These calculated values have been blurred a little, so none is exact.

With the approximate DFT (r2SCAN) functional, the unrelaxed work of separation for a crystalline HfYC2 gate electrode on a-ZrO2, interfacial oxygen 2 nm⁻² (remark: a learned potential made the glass) works out to 4.2 J/m².
At the approximate DFT (r2SCAN) level, the unrelaxed work of separation for a crystalline W3YC4 gate electrode on a-Al2O3, interfacial oxygen 7 nm⁻² (remark: a learned potential made the glass) is about 2.27 J/m².
For a crystalline Zr3AlC4 gate electrode on a-ZrO2, interfacial oxygen 7 nm⁻² (remark: a learned potential made the glass), the approximate DFT (r2SCAN) unrelaxed work of separation is 2.21 J/m².
The value we adopt for the approximate DFT (r2SCAN) unrelaxed work of separation of a crystalline HfN gate electrode on a-Al2O3, interfacial oxygen 7 nm⁻² (remark: a learned potential made the glass) is about 5.0 J/m².
The table lists the approximate r2SCAN+rVV10 unrelaxed work of separation for an Au (100) contact to monolayer SnS2 as 1.14 J/m².
In the case of largely disordered CdTc on amorphous HfO2 with 2 O/nm² between them (remark: a learned potential made the glass), the unrelaxed work of separation from approximate DFT (r2SCAN) is about 2.03 J/m².
For a system consisting of a Cu (100) contact to monolayer MoSi2N4, the approximate r2SCAN+rVV10 unrelaxed work of separation is about 0.80 J/m².
Approximate DFT (r2SCAN) predicts the unrelaxed work of separation for an InMo gate electrode on a-HfO2 (remark: a learned potential made the glass) to be 1.1 J/m².
Our approximate DFT (r2SCAN) estimate of the unrelaxed work of separation for a crystalline Rh3Ir gate electrode on a-HfO2, interfacial oxygen 7 nm⁻² (remark: a learned potential made the glass) is 1.50 J/m².
Next is a Mg (10-10) contact to monolayer WSSe (S side down), where approximate r2SCAN+rVV10 puts the unrelaxed work of separation at about 1.00 J/m².
Approximate r2SCAN+rVV10 predicts the unrelaxed work of separation for monolayer Bi2Se3 on Ag(100) to be about 1.37 J/m².
According to approximate r2SCAN+rVV10, the unrelaxed work of separation for a Cu (110) contact to monolayer h-BN equals 0.3 J/m².
Next is a crystalline AlMo gate electrode on a-Al2O3 (remark: a learned potential made the glass), where approximate DFT (r2SCAN) puts the unrelaxed work of separation at about 1.1 J/m².
In approximate r2SCAN+rVV10, the unrelaxed work of separation associated with a Sc (10-10) contact to monolayer WSe2 (remark: the sheet didn't stay whole) is about 2.3 J/m².
